This document contains no calculations or measurements, only machine-learned estimates of what each named method would give. Some random noise has been added.

The ML-HSE06 value of the trapping energy (energy released when the neutral cluster binds one more neutral interstitial) for interstitial B trapped by a dopant-vacancy complex of composition B3V in Ge (Fd-3m) is 4.13 eV.
ML-HSE06 | a defect pair in Si with the Nb_i defect next to the Sc_Si substitutional defect | complex binding energy (sum of the two neutral formation energies minus that of the neutral pair) | 2.57 eV
Note on the Cl_i defect paired with Ba on the Ge sublattice at nearest-neighbour distance in germanium: pair dissociation energy (energy needed to split the neutral pair into isolated neutral defects) with ML-HSE06 is 1.79 eV.
For Si with Cu occupying one Si site sitting right next to Sc occupying one Si site, the pair binding energy (neutral charge states, negative if unbound) expected from ML-HSE06 is 2.0 eV.
For reference, the ML-HSE06 overall binding energy for a single BC3V defect in germanium (remark: all defects neutral) is about 0.75 eV.
The neutral-state binding energy obtained with ML-HSE06 for the 1NN complex of a substitutional O atom with Be occupying one Ge site in Ge is 0.9 eV.
System: interstitial Ta next to Al occupying one Si site in silicon; functional: ML-HSE06; binding energy (drop in energy from two distant neutral defects to one neutral pair): 1.8 eV.
Note that the ML-HSE06 defect-pair binding energy (all species neutral, positive for attraction) for the Pt_i defect directly beside C on the Si sublattice in SiGe, ordered as zinc blende (the real alloy is random) is 0.5 eV.
In ML-HSE06, the association energy (energy released on pairing, with all species neutral) associated with germanium containing a substitutional Mo atom and the W-on-Ge substitution as nearest neighbours is about 1.5 eV.
